1. Ni2WO5 (space group P21/c): ML-r2SCAN+U bulk modulus B$_0$ 162 GPa
2. AlHf$_2$Si$_2$ (space group P4/mbm): ML-DFT-PBEsol predicted electronic band gap 0.00 eV